Estimated by a model fitted to DFT

formula & space group & system & method & result \\
\hline
HfO2 & Pca21 & Cr migration by the interstitial mechanism, polar orthorhombic, charge +6 & ML-estimated HSE06 & migration barrier 2.51 eV \\
ZnTe & F-43m & W_i in charge state 0, zinc-blende & surrogate r2SCAN & kinetic barrier to long-range diffusion 1.13 eV \\
wurtzite AlN & - & Br_N–V_N complex in charge state +1 & ML-r2SCAN & diffusion barrier 5.07 eV \\
In2O3 & Ia-3 & Ge in interstitial configuration in charge state +4, bixbyite & surrogate r2SCAN & energy barrier for diffusion (excluding formation) 1.5 eV \\